cubic CdS (100)/LaSF (001) heterostructure by ML-r2SCAN+rVV10 with HSE06 band edges → valence offset (film less substrate) 0.94 eV
Cmc21 Si2N2O(010) on P42/mnm SnO2(110) by ML-r2SCAN+rVV10 with HSE06 band edges → valence offset (film less substrate) 1.35 eV
NbFeSb (100)/CdP2 (100) heterostructure by ML-r2SCAN+rVV10 with HSE06 band edges → valence offset (film less substrate) 0.39 eV
PbBrF (001)/MnTe (10-10) heterostructure, coincidence cell 2 by ML-r2SCAN+rVV10 with HSE06 band edges → valence offset (film less substrate) -2.34 eV
XeF2 (101)/SrBi2Ta2O9 (100) heterostructure by ML-r2SCAN+rVV10 with HSE06 band edges → valence offset (film less substrate) -0.35 eV
Fm-3m Mg2Sn(111) on F-43m BeTe(110) by ML-r2SCAN+rVV10 with HSE06 band edges → valence offset (film less substrate) 1.54 eV
SrS (100)/GdScO3 (001) heterostructure by ML-r2SCAN+rVV10 with HSE06 band edges (remark: 4f levels left out) → valence offset (film less substrate) 0.72 eV
Fd-3m Gd2Ti2O7(110) on P3221 SiO2(10-10), fit 2 by ML-r2SCAN+rVV10 with HSE06 band edges (remark: 4f levels left out) → valence offset (film less substrate) 0.51 eV
Li3NbO4 (100)/CuGaS2 (110) heterostructure by ML-r2SCAN+rVV10 with HSE06 band edges → valence offset (film less substrate) -2.69 eV
YOF (01-12)/Te (10-10) heterostructure by ML-r2SCAN+rVV10 with HSE06 band edges → valence offset (film less substrate) -3.02 eV
I4/mmm Ba2SnO4(001) on I-42m Cu2ZnSiTe4(001) by ML-r2SCAN+rVV10 with HSE06 band edges → valence offset (film less substrate) -2.12 eV
BaSnO3 (100)/RbPrSe2 (10-14) heterostructure, coincidence cell 2 by ML-r2SCAN+rVV10 with HSE06 band edges (remark: 4f levels left out) → valence offset (film less substrate) -2.19 eV
AlGaAs2 (001) [zincblende (100)]/SrWO4 (001) heterostructure by ML-r2SCAN+rVV10 with HSE06 band edges → valence offset (film less substrate) 4.46 eV
trigonal SiO2 (10-10)/TiO2 (101) [P4_2/mnm] heterostructure by ML-r2SCAN+rVV10 with HSE06 band edges → valence offset (film less substrate) -1.62 eV
SrBiO3 (011)/t-HfO2 (001) heterostructure by ML-r2SCAN+rVV10 with HSE06 band edges → valence offset (film less substrate) 2.50 eV
MgO (100)/ZnSiN2 (100) heterostructure by ML-r2SCAN+rVV10 with HSE06 band edges → valence offset (film less substrate) -1.37 eV
LaYO3 (100)/AlInAs2 (100) [zincblende (110)] heterostructure by ML-r2SCAN+rVV10 with HSE06 band edges → valence offset (film less substrate) -2.67 eV
Fd-3m Ge(110) on I-4 ZnIn2Te4(100) by ML-r2SCAN+rVV10 with HSE06 band edges → valence offset (film less substrate) 0.75 eV
Y2SiO5 (10-1)/SrN2O6 (100) heterostructure by ML-r2SCAN+rVV10 with HSE06 band edges → valence offset (film less substrate) 1.23 eV
F-43m ScAuSn(110) on R-3m Bi2Se3(0001) by ML-r2SCAN+rVV10 with HSE06 band edges → valence offset (film less substrate) 1.03 eV
F-43m CdS(110) on F-43m ZnS(110) by ML-r2SCAN+rVV10 with HSE06 band edges → valence offset (film less substrate) -0.06 eV
Cu2WS4 (001)/GaAs (110) heterostructure by ML-r2SCAN+rVV10 with HSE06 band edges → valence offset (film less substrate) -1.39 eV
LiO (10-10)/SrZnF4 (101) heterostructure by ML-r2SCAN+rVV10 with HSE06 band edges → valence offset (film less substrate) 3.47 eV
I4/mmm Ba2ZrO4(110) on P63/mmc SrAgP(10-14), fit 2 by ML-r2SCAN+rVV10 with HSE06 band edges → valence offset (film less substrate) -3.51 eV
ZnSnSb2 (100)/ZnTe (111)B heterostructure by ML-r2SCAN+rVV10 with HSE06 band edges → valence offset (film less substrate) 0.69 eV
P41212 SiO2(101) on P4bm Ba2TiSi2O8(100) by ML-r2SCAN+rVV10 with HSE06 band edges → valence offset (film less substrate) -0.73 eV
WSe2 (0001)/CdTe (111)B heterostructure by ML-r2SCAN+rVV10 with HSE06 band edges → valence offset (film less substrate) -0.22 eV
MgTe2 (110)/triclinic HfZrO4 (001) [baddeleyite (001)] heterostructure by ML-r2SCAN+rVV10 with HSE06 band edges → valence offset (film less substrate) 3.18 eV
tetragonal PbTiO3 (100)/BaSnO3 (100) heterostructure by ML-r2SCAN+rVV10 with HSE06 band edges → valence offset (film less substrate) 1.18 eV
Te2O5 (10-1)/SrSb2O6 (10-11) heterostructure by ML-r2SCAN+rVV10 with HSE06 band edges → valence offset (film less substrate) 0.65 eV
Pnnm RuP2(010) on C2/c Nb2O5(100) by ML-r2SCAN+rVV10 with HSE06 band edges → valence offset (film less substrate) 2.62 eV
AgGaS2 (110)/Si (110) heterostructure by ML-r2SCAN+rVV10 with HSE06 band edges → valence offset (film less substrate) -1.13 eV